Output of a DFT surrogate for known or invented materials.

We ran ML-r2SCAN meta-GGA on MnNb2CoGe2Ru2 (P4) and found that its bulk modulus B$_{0}$ is 206 GPa.

When the (11$\bar{2}$0) surface of hexagonal CoScSb (P6$_{3}$mc) is calculated with ML-r2SCAN meta-GGA, the surface energy γ is 1.30 J m⁻².